These calculated values have been blurred a little, so none is exact.

In approximate DFT-HSE06, the segregation energy (from the interior of Si0.5Ge0.5) associated with interfacial Br_i in Si0.5Ge0.5/Ge(001) (1.55×10¹⁴/cm²) (remark: the alloy is an ordered stand-in) is about -0.05 eV.
Approximate DFT-r2SCAN | the In0.5Al0.5As/In0.5Ga0.5As(001) heterojunction with an interfacial Se_As defect (0.72×10¹⁴/cm²) | segregation energy (from the interior of In0.5Al0.5As) | about -0.1 eV
In this work, the work of separation for Pnma TiSi(001) on P63/mmc MnTe(11-20) (remark: this method failed a lab check: work of separation) at the approximate r²SCAN+rVV10 level is 1.2 J/m².
In this work, the transition level above valence band (+2/+1) for La substituting for Hf neighboring Ti substituting for Hf (La_{Hf}–Ti_{Hf}) in tetragonal HfSiO4 (hafnium silicate) (I41/amd, No. 141) at the approximate PBE0 level is 0.6 eV.
Based on approximate DFT-r2SCAN, the top of the highest hop in which the guest moves for diffusion of Ge-site Sc via Ge vacancies in rutile germanium dioxide (charge state -5) (remark: The guest and the vacancy have formal charges of one sign, so they may repel, and be kept together only by the definition) is estimated at about 1.84 eV.
The approximate HSE06+SOC value of the hole barrier from the first layer into the second for Al0.3125Ga0.6875As/In0.125Al0.625Ga0.25P on In0.3125Ga0.6875P(001) is 0.80 eV.
At the approximate DFT-r2SCAN level, the upper bound on the migration barrier (in all three dimensions) for diffusion of Ga-site Hf via Ga vacancies in wurtzite gallium nitride (charge state -2) is about 2.2 eV.
In approximate DFT-HSE06, the binding energy (positive if they attract) (between neutral defects) associated with N substituting for As neighboring Zn substituting for Ga (N_{As}–Zn_{Ga}) in zinc blende gallium arsenide (F-43m, No. 216) is about 0.31 eV.
The approximate DFT-r2SCAN prediction for the transition level above valence band (-1/-2) of Bi on Si's site next to a vacancy of Si in diamond cubic Si (Fd-3m) (remark: at or just beyond a band edge in HSE06) is 1.21 eV.
The metastable transition level below conduction band (+1/0) that approximate DFT-HSE06 assigns to Hf substituting for La neighboring Si substituting for La (Hf_{La}–Si_{La}) in hexagonal lanthanum oxide (P-3m1, No. 164) (remark: the host may rearrange around Hf_La–Si_La(0)) is 1.77 eV.
The approximate DFT-HSE06 data give the binding energy (positive if they attract) (between neutral defects) for N substituting for O neighboring interstitial H (N_{O}–H_{i}) in monoclinic InGaZnO4 (IGZO) (P2/m, No. 10, alloy with ordered site occupancy) as 2.1 eV.
For diffusion of Hf-site La via Hf vacancies in monoclinic hafnium oxide (charge state -5), the approximate DFT-HSE06 top of the highest hop in which the guest moves is 2.9 eV.
